Learned estimates of DFT results for possibly hypothetical materials:

At the ML-r2SCAN+rVV10 level, NiAl(110) on top of ZrO2-terminated BaZrO₃(001) (remark: this method failed a lab check) shows a work of separation of 1.24 J/m².